Properties predicted by machine learning for known or invented materials (not calculations)

ML-DFT-r2SCAN gives ordered Sr0.25Ca0.75LaGaO4 (Pca2_1) a hole effective mass mp* of 2.5 mₑ.
ML-r2SCAN+rVV10 predicts that the (111) surface of RbTl3In4Se6 (C2/m) has a surface energy per unit area of 0.4 J/m^2.
ML-r2SCAN+rVV10 with HSE06 band edges gives a Br interstitial (Br_{i}) in AgBr·2H2O (P2_1/c) (remark: further charges may be stable) a (+1/0) charge transition level above the VBM of 1.3 eV.
ML-DFT-r2SCAN predicts that a W3Tc gate electrode on amorphous Al2O3, with 2 interfacial O atoms per nm² (remark: a learned potential made the glass; this method failed a lab check) has an eWF of 4.3 eV.
ML-DFT-r2SCAN predicts that Ba5CaTe6 (P4/mnc) (temperature: 300) has a directionally averaged lattice thermal conductivity κl at 300 K for a monoisotopic composition (Peierls–Boltzmann equation, r2SCAN) of 4 W/mK.
ML-DFT-r2SCAN predicts that Sr3Ge6Te4Pd6Pt3 (Cmcm) has a bulk modulus B of 90 GPa.
ML-DFT-r2SCAN predicts that ScNiGa2 on SiGe(100) has an interfacial energy of 0.7 J/m^2.
ML-DFT-HSE06 predicts that the (001) surface of VTiNd2O6 (P2/c) (from the bulk band edges) (remark: 4f levels left out) has an ionization energy of 3.2 eV.
ML-r2SCAN+rVV10 predicts that CsGdZnS3 (Cmcm) (temperature: 300) has a directionally averaged lattice thermal conductivity κl at 300 K for a monoisotopic composition (Peierls–Boltzmann equation, r2SCAN) of 2.0 W/mK.
ML-DFT-r2SCAN predicts that GaZnHfMg (Pmmm) has a ħω_p of 5.0 eV.
ML-DFT-HSE06 predicts that a Li interstitial (Li_{i}) in GaLiGe (F-43m) (remark: further charges may be stable) has a (+1/0) charge transition level above the VBM of 0.4 eV.
ML-HSE06 on a learned potential's paths predicts that migration of the Be interstitial in Ag2Co2Be7GeSe12 (P31c) (ion charge: 2, path: the easiest) has a migration energy barrier of 0.6 eV.
ML-r2SCAN+rVV10 predicts that the (110) surface of Sn5PoTe4 (I4mm) has an ionization energy of 4.4 eV.
ML-DFT-r2SCAN predicts that the (10-10) surface of H3PtAu2Sn3 (P-62m) has a surface energy per unit area of 0.4 J/m^2.
ML-r2SCAN+rVV10 gives As2O5 (arsenic(V) oxide) (P2_1/m) a low-frequency dielectric constant of 10.
ML-DFT-r2SCAN predicts that Mo3NdCs3O12 (Pnma) (remark: without LO-TO splitting) has a highest phonon wavenumber at q = 0 (without LO–TO splitting) of 958 cm⁻¹.
ML-DFT-r2SCAN gives the (10-13) surface of BSn2 (P6/mmm) a surface energy per unit area of 0.4 J/m^2.
ML-r2SCAN+rVV10 gives C2/m CuAl(10-1) on P-3m1 ZrTe2(0001) (remark: this method failed a lab check) an ideal work of separation of 0.8 J/m^2.
ML-DFT-r2SCAN gives Cd3Sn on amorphous HfO2 (remark: a learned potential made the glass; this method failed a lab check) an eWF of 4.0 eV.
ML-DFT-HSE06 gives an O vacancy (V_{O}) in TlBaN3O6 (R3) (remark: further charges may be stable) an acceptor ionization energy (0/-1) of 3.6 eV.
ML-DFT-r2SCAN predicts that Co3FeV16Mn2 (P-4) has a ħω_p of 2.7 eV.
ML-r2SCAN+rVV10 with HSE06 band edges gives tetragonal CsN3(110) on top of hexagonal MoSe2(0001) a valence band step from MoSe2 to CsN3 of 0.1 eV.
ML-DFT-r2SCAN gives Tc3Fe2O8 (P6_3mc) (remark: without LO-TO splitting) a highest phonon wavenumber at q = 0 (without LO–TO splitting) of 723 cm⁻¹.
ML-DFT-r2SCAN predicts that the (001) surface of Cu3NbO4F3 (Pmmm) has a surface energy per unit area of 0.4 J/m^2.
ML-r2SCAN+U gives HgBaO2 (P6_3/mcm) an electron band mass of 0.7 mₑ.
ML-DFT-r2SCAN predicts that the (211) surface of Mo2AuSi2 (P4/mbm) has a work function φ of 4.7 eV.
ML-r2SCAN+rVV10 with HSE06 band edges gives cubic Ar(111) on top of orthorhombic Sb2Se3(100) a valence band step from Sb2Se3 to Ar of -5.5 eV.
ML-DFT-r2SCAN predicts that SnRbIO6 (P6_322) (at a temperature of 300 K) has an isotope-pure lattice thermal conductivity (LTC) of 5 W/mK.
an ML model of a learned potential predicts that amorphous Sb38Se62 has a mass density of 5.2 g/cc.
ML-RPBE predicts that the (001) surface of AgGeSb (P4/nmm) has an adsorption energy of CO calculated with the RPBE functional of 0.0 eV.
ML-DFT-r2SCAN gives an AlZr gate electrode on amorphous Al2O3, with 7 interfacial O atoms per nm² (remark: a learned potential made the glass) a rigid work of separation of 2.3 J/m^2.
ML-DFT-r2SCAN gives Na2Ge2O5 (sodium digermanate) (P2/m) an estimated band-gap energy of 3.3 eV.